## Mg3BiN (space group P63/mmc), (0001) surface
ML-r2SCAN meta-GGA results
surface energy: 0.86 J/m2

## Pt4NiMn3 (space group Cmmm, #65), (110) face
ML-r2SCAN meta-GGA results
surface energy: 2.14 J/m2

## SrAuHg5 (space group P4/mmm), (112) surface
ML-r2SCAN meta-GGA results
surface energy: 0.43 J/m2

## BaCl2O6 (space group Fdd2, #43), (110) face
ML-r2SCAN meta-GGA results
surface energy: 0.25 J/m2